Estimated by a model fitted to DFT

L12 CuAu3(111) on top of CsCl-type NdCd(111) by ML-predicted r2SCAN+rVV10 -> W_sep 2.94 J/m²
orthorhombic ScGe2(010) on top of kesterite Cu2ZnSnS4(001) by ML-predicted r2SCAN+rVV10 (remark: this method failed a lab check: work of separation) -> W_sep 2.21 J/m²
cubic NbN(100) on top of cubic PbSe(100) by ML-predicted r2SCAN+rVV10 (remark: this method failed a lab check: work of separation) -> W_sep 1.12 J/m²
tetragonal Nb4N5(001) on top of β-Mn-type Mo3Al2C(100) by ML-predicted r2SCAN+rVV10 -> W_sep 3.6 J/m²
hexagonal TaSi2(0001) on top of hcp Er(0001) by ML-predicted r2SCAN+rVV10 -> W_sep 3.47 J/m²
orthorhombic ScGe(010) on top of tetragonal Ti5Se4(100) by ML-predicted r2SCAN+rVV10 -> W_sep 0.81 J/m²
orthorhombic Ag2BaSnS4(010) on top of rhombohedral MgAl2Se4(0001) by ML-predicted r2SCAN+rVV10 -> W_sep 0.23 J/m²
hexagonal Tc(0001) on top of rhombohedral SbI3(0001) by ML-predicted r2SCAN+rVV10 (remark: this method failed a lab check: work of separation) -> W_sep 1.21 J/m²
γ-AgI(110) on top of tetragonal CuGaSe2(110) by ML-predicted r2SCAN+rVV10 -> W_sep 0.3 J/m²
tetragonal PaAs2(001) on top of cubic LaTe(100) by ML-predicted r2SCAN+rVV10 -> W_sep 1.09 J/m²
β-Mo2N(001) on top of trigonal Ac2O3(0001) by ML-predicted r2SCAN+rVV10 (remark: this method failed a lab check: work of separation) -> W_sep 1.34 J/m²
Pu2C3-type Y2C3(110) on top of cubic AgBr(111) by ML-predicted r2SCAN+rVV10 (remark: this method failed a lab check: work of separation) -> W_sep 2.12 J/m²
monoclinic TaSe3(001) on top of orthorhombic MgSiN2(010) by ML-predicted r2SCAN+rVV10 (remark: this method failed a lab check: work of separation) -> W_sep 0.55 J/m²
Fm-3m TaN(100) on Pm-3m YbHg(110) by ML-predicted r2SCAN+rVV10 -> W_sep 1.76 J/m²
bcc Li(110) on top of chalcopyrite ZnSnSb2(110) by ML-predicted r2SCAN+rVV10 (remark: this method failed a lab check: work of separation) -> W_sep 1.48 J/m²
monoclinic TiS3(10-1) on top of cubic BaZrO3(110) by ML-predicted r2SCAN+rVV10 -> W_sep 0.68 J/m²